Rough figures, taken from calculations and perturbed at random

compound; space group; case; theory; remark; result
cubic indium oxide; -; C_{O}-Ga_{In} pair; approximate HSE06; -; association energy for neutral defects (positive if bound) 1.13 eV
2H-tungsten diselenide; P6_3/mmc, #194; Mo_{W}-N_{Se} pair; approximate HSE06; -; association energy for Fermi energy at the valence band edge (positive if bound) 0.07 eV
silicon; -; C_{Si}-Sb_{Si} pair; approximate HSE06; -; association energy for Fermi energy at the conduction band edge (positive if bound) -0.08 eV
diamond-cubic Ge; Fd-3m; In on Ge's site next to S on Ge's site; approximate HSE06; a level of In_Ge–S_Ge(-1) may be missing; association energy for (In_{Ge}-S_{Ge}) (q = -1) from In_{Ge} (q = -1) + S_{Ge} (q = 0) (positive if bound) 0.63 eV
ordered Hf0.5Zr0.5O2; Pc, #7; V_{Zr}-H_{i} pair, an ordered alloy; approximate HSE06; "v_Zr–H_i(-5) may not be converged; v_Zr can rearrange into a lower defect"; association energy for Fermi energy at the conduction band edge (positive if bound) 0.13 eV
wurtzite GaN; P63mc; Si on Ga's site next to interstitial N; approximate HSE06; -; association energy for (Si_{Ga}-N_{i}) (q = +1) from Si_{Ga} (q = +1) + N_{i} (q = 0) (positive if bound) 0.74 eV
zinc blende boron nitride; -; Mg_{B}-O_{N} pair; approximate HSE06; -; association energy for Fermi energy at mid-gap (positive if bound) 1.96 eV
alpha-quartz GeO2; P3121; N on O's site next to Si on Ge's site; approximate HSE06; "the host may rearrange around N_O–Si_Ge(+2); the host may rearrange around N_O(+2)"; association energy for (N_{O}-Si_{Ge}) (q = +2) from N_{O} (q = +2) + Si_{Ge} (q = 0) (positive if bound) -0.22 eV
cubic calcium fluoride; -; La_{Ca}-H_{i} pair; approximate HSE06; -; association energy for (La_{Ca}-H_{i}) (q = 0) from La_{Ca} (q = +1) + H_{i} (q = -1) (positive if bound) 0.77 eV
monoclinic hafnium oxide; -; In_{Hf}-Si_{Hf} pair; approximate HSE06; -; association energy for (In_{Hf}-Si_{Hf}) (q = 0) from In_{Hf} (q = -1) + Si_{Hf} (q = +1) (positive if bound) 1.13 eV
4H-SiC; P63mc; As on Si's site next to P on C's site; approximate HSE06; As_Si–P_C(+2) can rearrange into a lower defect; association energy for Fermi energy at mid-gap (positive if bound) -0.33 eV
cubic yttrium oxide; -; Ge_{Y}-O_{i} pair; approximate HSE06; the host may rearrange around Ge_Y–O_i(+3); association energy for Fermi level at the host's own trapped hole's level (positive if bound) 1.05 eV
carbon; Fd-3m, #227; S_{C}-H_{i} pair; approximate HSE06; -; association energy for neutral defects (positive if bound) 3.03 eV
2H-molybdenum disulfide; -; Cl_{S}-P_{S} pair; approximate HSE06; -; association energy for neutral defects (positive if bound) 1.56 eV
tetragonal strontium titanate; I4/mcm, #140; Mg_{Ti}-Nb_{Ti} pair; approximate HSE06; "sensitive to the host's soft mode; the perfect host can distort, which the reference lacks; the host may rearrange around Mg_Ti–Nb_Ti(+1); the host may rearrange around Mg_Ti(0)"; association energy for (Mg_{Ti}-Nb_{Ti}) (q = +1) from Mg_{Ti} (q = 0) + Nb_{Ti} (q = +1) (positive if bound) -0.14 eV
alpha-SnO; P4/nmm; Y on Sn's site next to a vacancy of O; approximate HSE06; Y_Sn–v_O(+1) has rearranged away from the named sites; association energy for (Y_{Sn}-V_{O}) (q = +1) from Y_{Sn} (q = +1) + V_{O} (q = 0) (positive if bound) -0.09 eV
monoclinic zirconia; P2_1/c, #14; C_{O}-Si_{Zr} pair; approximate HSE06; -; association energy for (C_{O}-Si_{Zr}) (q = -2) from C_{O} (q = -2) + Si_{Zr} (q = 0) (positive if bound) 0.73 eV
zinc oxide; -; Si_{Zn}-Sn_{Zn} pair; approximate HSE06; -; association energy for (Si_{Zn}-Sn_{Zn}) (q = +2) from Si_{Zn} (q = +2) + Sn_{Zn} (q = +1) + e⁻ (positive if bound) 0.29 eV
gallium arsenide; -; V_{As}-V_{Ga} pair; approximate HSE06; "v_As can rearrange into a lower defect; v_Ga can rearrange into a lower defect"; association energy for (V_{As}-V_{Ga}) (q = -2) from V_{As} (q = +1) + V_{Ga} (q = -3) (positive if bound) 2.19 eV
magnesium oxide; -; Na_{Mg}-Ti_{Mg} pair; approximate HSE06; -; association energy for (Na_{Mg}-Ti_{Mg}) (q = +1) from Na_{Mg} (q = -1) + Ti_{Mg} (q = +2) (positive if bound) 0.8 eV
HfSiO4; I41/amd; Si on Hf's site next to Ti on Hf's site; approximate HSE06; -; association energy for (Si_{Hf}-Ti_{Hf}) (q = -3) from Si_{Hf} (q = -2) + Ti_{Hf} (q = -1) (positive if bound) -0.38 eV
alpha-alumina; R-3c, #167; Mg_{Al}-N_{O} pair; approximate HSE06; -; association energy for (Mg_{Al}-N_{O}) (q = -1) from Mg_{Al} (q = -1) + N_{O} (q = 0) (positive if bound) -0.33 eV
anatase TiO2; I41/amd; Al on Ti's site next to interstitial H; approximate HSE06; -; association energy for (Al_{Ti}-H_{i}) (q = 0) from Al_{Ti} (q = -1) + H_{i} (q = +1) (positive if bound) 0.31 eV
IGZO; P2/m, #10; N_{O}-V_{In} pair, an ordered alloy; approximate HSE06; "N_O–v_In(+4) may not be converged; N_O(+4) may not be converged; the host may rearrange around v_In(0)"; association energy for (N_{O}-V_{In}) (q = +4) from N_{O} (q = +4) + V_{In} (q = 0) (positive if bound) 5.41 eV